Estimated by a model fitted to DFT

[ML-predicted HSE06] monoclinic HfO2 (space group P21/c), first-neighbour pair formed by a single Mo atom replacing Hf and O at an interstitial site (remark: shallow levels aren't counted): position of the 0/-1 level above the VBM = 3.1 eV
[ML-predicted HSE06] α-Al2O3, nearest-neighbor pair of silicon replacing an aluminum atom and lithium replacing an aluminum atom (remark: shallow levels aren't counted): -1/-3 thermodynamic level (from VBM) = 7.77 eV
[ML-predicted HSE06] hexagonal BN, carbon replacing a boron atom next to a Sn_B substitution (remark: shallow levels aren't counted): ε(0/-1) referenced to the valence band edge = 4.83 eV
[ML-predicted HSE06] 4H-SiC, S on Si's site next to interstitial Ni (remark: shallow levels aren't counted): thermodynamic charge transition level (+2/+1) from the valence band = 1.46 eV